Surrogate-model predictions

Crystal; Method; Work of separation [J/m²]
orthorhombic CoB (110) on top of cubic Fe (110); ML-r2SCAN+rVV10; 4.62